Estimates, from a fitted model

ML-estimated mean atomic volume [Å³/atom]:
Si₅P₂H₁₄O₆: 12.66
Cr₃F₄I₆P₂: 25.9
Mg₂NClO₃: 14.23
CeMgSO: 17.34
H₁₃C₆ClO₂: 8.88
SiH14B4N2F6: 9.41
Sc₆SiC₄: 14.66
CsNaEuTaO₅: 16.03
Ba3Na2Zn15Sn4: 22.0
Ca₁₀Cu₅Sb₁₀O₂₉: 15.52
La6In2Cu3O6: 19.59
KGe₆SICl₆O₄: 24.9
PrVC₂: 13.45
CaP₀.₀₈Sb₃.₉₂H₆S₂O₁₆: 12.40
Pbam Sr5Sn0.4Si1.6As6: 27.9
AgSClO3: 16.18
Mn₂PHO₅: 11.15
CsNaO₁₀W₃: 14.81
H₄ReC₅N₂ClO₂ (P2₁/c, #14): 12.97
Na₃RbCu₁₀Pb₆O₁₉: 14.41
MnPS₃F·2H₂O: 14.50
In3Sb5O12: 15.42
BaTl2Se2O8: 16.90
KFO₃: 15.76
La2CoIn8: 24.5
CaBaPdO₃ (C2/m, #12): 15.40
NdMn₆H₆ClO₈: 11.36
P-1 CuGeH12N2O6: 8.29
C₉TeClOF₅ (P2₁/c, #14): 14.54
Se₂O₅F₂: 15.11
CsSm2Tl3Te5: 37.1
Pr₆Tl₆Os₂O₂₉: 14.28